ML-HSE06 hybrid DFT gives melt-quenched amorphous arsenic-antimony-sulfur (5 at.% As, 21 at.% Sb and 74 at.% S) (remark: a learned potential made the glass) an estimated electronic band gap ignoring tail states of 2.1 eV.

ML-r2SCAN meta-GGA predicts that amorphous Sr41Si40Al19 oxide (remark: a learned potential made the glass) has an estimated energy gap including band tails of 4.2 eV.

ML-r²SCAN+D3 predicts that amorphous As28Se11Si6Te55 (remark: a learned potential made the glass) has an estimated electronic band gap ignoring tail states of 1.1 eV.

ML-HSE06 hybrid DFT gives melt-quenched amorphous gallium-selenium-sulfur (9 at.% Ga, 68 at.% Se and 23 at.% S) (remark: a learned potential made the glass) an estimated electronic band gap ignoring tail states of 2.1 eV.

ML-HSE06 hybrid DFT gives melt-quenched amorphous Ta-Y-Si-O (cation ratio Ta:Y:Si = 63:22:15) (remark: a learned potential made the glass) an estimated energy gap including band tails of 4.8 eV.

ML-HSE06 hybrid DFT predicts that melt-quenched amorphous germanium-sulfur (47 at.% Ge and 53 at.% S) (remark: a learned potential made the glass) has an estimated electronic band gap ignoring tail states of 2.2 eV.

ML-r2SCAN meta-GGA predicts that amorphous S80Ta15La5 oxide (remark: a learned potential made the glass) has an estimated energy gap including band tails of 3.6 eV.

ML-HSE06 hybrid DFT predicts that melt-quenched amorphous SiS9 (remark: a learned potential made the glass) has an estimated electronic band gap ignoring tail states of 3.4 eV.